A fitted model's guesses for real and hypothetical materials:

* Cs5U2Te4BrCl8 (space group P-1): ML-r2SCAN+rVV10 energy of the next same-spin conduction band above the lowest conduction band 0.03 eV
* Pb2Mn3(HVO4)2(VO4)2 (space group R32): ML-r2SCAN+U energy of the next same-spin conduction band above the lowest conduction band 0.00 eV
* Na3Pb2USe6 (space group C2/m): ML-r2SCAN+rVV10 energy of the next same-spin conduction band above the lowest conduction band 0.00 eV
* ZnNiTiO(PO4)2 (space group Pnma): ML-r2SCAN+U energy of the next same-spin conduction band above the lowest conduction band 0.00 eV
* Na2NpBr6 (space group P21/c): ML-r2SCAN+rVV10 energy of the next same-spin conduction band above the lowest conduction band 0.00 eV
* CoFe2Cl8 (space group P1): ML-r2SCAN+U+rVV10 energy of the next same-spin conduction band above the lowest conduction band 0.03 eV
* CsPuH2Cl8 (space group P-1): ML-r2SCAN+rVV10 energy of the next same-spin conduction band above the lowest conduction band 0.07 eV
* Au2NpCl6 (space group P21/c): ML-r2SCAN+rVV10 energy of the next same-spin conduction band above the lowest conduction band 0.01 eV
* Cs2ThNp2Te6 (space group C2/m): ML-r2SCAN+rVV10 energy of the next same-spin conduction band above the lowest conduction band 0.14 eV
* Mn3TeF6 (space group C2/m): ML-r2SCAN+U energy of the next same-spin conduction band above the lowest conduction band 0.63 eV
* CaFeZrSbO7 (space group Cc): ML-r2SCAN+U energy of the next same-spin conduction band above the lowest conduction band 0.02 eV
* MnTa4O12 (space group P1): ML-r2SCAN+U energy of the next same-spin conduction band above the lowest conduction band 0.05 eV
* NpPuCl6 (space group P-6): ML-r2SCAN+U energy of the next same-spin conduction band above the lowest conduction band 0.02 eV
* Rb2Mn(CO3)2 (space group R-3m): ML-r2SCAN+U energy of the next same-spin conduction band above the lowest conduction band 0.34 eV
* ZnMn2(PO4)2 (space group P1): ML-r2SCAN+U energy of the next same-spin conduction band above the lowest conduction band 1.23 eV
* CaPuO2I (space group P21/m): ML-r2SCAN+U energy of the next same-spin conduction band above the lowest conduction band 0.02 eV